Surrogate-model predictions

The La–Re complex (La_Hf–Re_Hf) in m-HfO2 was studied in ML-predicted HSE06 (remark: shallow levels aren't counted), where its transition level above valence band (-1/-2) equals 5 eV.